# Estimates from a network trained on simulations for real and hypothetical materials (not simulated directly)

[ML-r2SCAN+rVV10] a-Si0.348C0.652:H (11 at.% H, 1.960 g/cc) (remark: a learned potential made the glass; the potential biases the coordination): mean number of nearest neighbours = 3.5
[ML-r2SCAN+rVV10] amorphous zinc-germanium-selenium-sulfur (12 at.% Zn, 12 at.% Ge, 11 at.% Se and 65 at.% S) (remark: a learned potential made the glass): mean number of nearest neighbours = 2.6
[ML-r2SCAN+rVV10] amorphous germanium-tellurium-selenium (22 at.% Ge, 24 at.% Te and 54 at.% Se) (remark: a learned potential made the glass): mean number of nearest neighbours = 2.5
[ML-r2SCAN+rVV10] a-C:H (34 at.% H, 1.951 g/cc) (remark: a learned potential made the glass; the potential biases the coordination): mean number of nearest neighbours = 3.3
[ML-r²SCAN] iron-cobalt-zirconium-silicon metallic glass (47 at.% Fe, 17 at.% Co, 13 at.% Zr and 23 at.% Si) (remark: a learned potential made the glass): mean number of nearest neighbours = 12.3
[ML-r2SCAN+rVV10] amorphous chromium-yttrium-nitrogen-hydrogen (64 at.% Cr, 23 at.% Y, 9 at.% N and 4 at.% H, 2.925 g/cc) (remark: a learned potential made the glass; the potential biases the coordination): mean number of nearest neighbours = 7.5
[ML-r2SCAN+rVV10] amorphous germanium-antimony-tellurium-sulfur (27 at.% Ge, 21 at.% Sb, 37 at.% Te and 15 at.% S) (remark: a learned potential made the glass): mean number of nearest neighbours = 2.8
[ML-r2SCAN+rVV10] amorphous silicon-arsenic-selenium (58 at.% Si, 16 at.% As and 26 at.% Se) (remark: a learned potential made the glass): mean number of nearest neighbours = 3.4
[ML-r2SCAN+rVV10] amorphous niobium-germanium-arsenic (50 at.% Nb, 21 at.% Ge and 29 at.% As) (remark: a learned potential made the glass): mean number of nearest neighbours = 9.5
[ML-r²SCAN] amorphous Co49B42Ti9 (remark: a learned potential made the glass): mean number of nearest neighbours = 11.4
[ML-r2SCAN+rVV10] amorphous tin-germanium-selenium (13 at.% Sn, 14 at.% Ge and 73 at.% Se) (remark: a learned potential made the glass): mean number of nearest neighbours = 2.6
[ML-r2SCAN+rVV10] amorphous germanium-antimony-tellurium (9 at.% Ge, 32 at.% Sb and 59 at.% Te) (remark: a learned potential made the glass): mean number of nearest neighbours = 2.7